# Learned estimates of DFT results for possibly hypothetical materials (not simulated directly)

Task: estimate the ML-r²SCAN+rVV10 with HSE06 band edges result for P-4m2 AlGaAs2(001) [zincblende (100)] on P4/nmm BaHCl(001).
Answer: valence band discontinuity ΔEv (positive if higher in the film) 1.85 eV

Task: estimate the ML-r²SCAN result for Na8CaCd7Sb8 [#61].
Answer: r2SCAN electronic dielectric constant 12.1

Q: What does ML-r²SCAN+rVV10 with HSE06 band edges give for Fm-3m YSb(100) on P63/mmc MgMoN2(10-14), fit 2 (remark: this method failed a lab check)?
A: The n-type SBH is 1.17 eV.

Task: estimate the ML-r²SCAN result for MgPd5Sn [#123].
Answer: K0 136 GPa

Task: estimate the ML-r²SCAN result for Ba6AlIn2 [#189].
Answer: plasma frequency 1.50 eV

Task: estimate the ML-r²SCAN+rVV10 result for LaYMn4B4 [#139].
Answer: estimated E_gap 0.00 eV

Q: What does ML-r²SCAN+rVV10 with HSE06 band edges give for Rh(001) on La2SiO5(100) (X1 oxyorthosilicate structure)?
A: The n-type SBH is 3.08 eV.

Task: estimate the ML-r²SCAN+rVV10 with HSE06 band edges result for BaI2(100)/rhombohedral MoS2(0001).
Answer: valence band discontinuity ΔEv (positive if higher in the film) -1.13 eV

Task: estimate the ML-r²SCAN with HSE06 band edges result for antimony at the tin position in CZTSe (Cu2ZnSnSe4) [#82] (under the most favorable growth conditions for the defect) (remark: further charges may be stable).
Answer: E_form (EF at midgap) 0.70 eV

Q: What does ML-r²SCAN+rVV10 give for W(110) on Ta2C(01−11) (anti-CdI2 structure) (remark: this method failed a lab check)?
A: The work of interfacial separation per unit area is 4.85 J/m^2.

Task: estimate the ML-HSE06 result for amorphous Ta48Sb48Al4 oxide (remark: a learned potential made the glass).
Answer: estimated bandgap energy with band tails included 4.15 eV

Q: What does ML-r²SCAN give for a Sb3Ru/SiO2 gate stack (remark: a learned potential made the glass; this method failed a lab check)?
A: The EWF is 4.50 eV.